{"compound": "CoNi5", "space_group": "Amm2, No. 38", "method": "ML-DFT (r2SCAN)", "plasma energy ħω_p [eV]": 6.46}
{"compound": "CaAu3Sn2", "space_group": "Pnma, No. 62", "method": "ML-DFT (r2SCAN)", "plasma energy ħω_p [eV]": 3.40}
{"compound": "Ti4N", "space_group": "Pmna, No. 53", "method": "ML-DFT (r2SCAN)", "plasma energy ħω_p [eV]": 1.99}
{"compound": "Y2Rh4Ga3Ge", "space_group": "P-4m2, No. 115", "method": "ML-r2SCAN, from the Fermi surface", "average unscreened plasma frequency [eV]": 4.05}